## Na3CaMg3AlF14 [R-3m, rhombohedral]
ML-r2SCAN shifted to the HSE06 gap results
lowest photon energy with direct absorption coefficient α_dir ≥ 10 μm⁻¹: 10.08 eV

## BaSrZnSb2 [Cmc21, orthorhombic], 300 K
ML-r2SCAN+rVV10 results
median lifetime of heat-carrying phonons: 7.9 ps

## V4Mo3Ag [P4/mmm, tetragonal]
ML-DFT-r2SCAN results
Debye temperature TD: 380 K

## PbSiO4 [Cmcm], interstitial O
ML-r2SCAN with HSE06 band edges results
remark: further charges may be stable
trap depth Ec − Et (+/0): 1.02 eV

## aktashite (Cu6Hg3As4S12), C-on-As substitution
ML-DFT-HSE06 results
remark: further charges may be stable
trap depth Ec − Et (0/−): 1.07 eV

## Nb4IrIn3 [P4/mmm, tetragonal]
ML-DFT-r2SCAN results
⟨ε2^inter⟩ (800–2500 nm): 36.3

## melt-quenched amorphous W0.56Si0.05B0.39
ML-DFT-r2SCAN results
remark: a learned potential made the glass
avg. bond length: 2.569 angstrom

## BaNaTl5FeCl11 [P-1, triclinic]
ML-r2SCAN+rVV10 and r2SCAN results
hole polaron coupling constant (Froehlich alpha): 5.4

## ScRu4Sn3 [I4/mmm, tetragonal]
ML-DFT-r2SCAN results
Im ε_inter at ħω = 1.5 eV: 16.1

## LaZn2Al4 [Cmmm, orthorhombic]
ML-DFT-r2SCAN results
plasma frequency along the direction where it is lowest: 4.23 eV

## ScHgO3 [R3m, rhombohedral]
ML-DFT-r2SCAN results
crystal binding energy relative to isolated atoms: 4.55 eV atom⁻¹

## NiHf(PO4)2 [C2/m, monoclinic]
ML-DFT-r2SCAN results
effective LO phonon energy ħω_LO: 67.1 meV